# Estimates from a network trained on simulations for real and hypothetical materials

Crystal	Space group	Method	Remark	Result
CsRbLiTlBr₃Cl₃	P3̄m1, #164	ML-r2SCAN+rVV10	-	effective mass of a hole (m*h) 3.6 mₑ
amorphous Al61Sr39 oxynitride with 33% N	-	ML-r²SCAN	a learned potential made the glass	predicted Eg including tail states 2.43 eV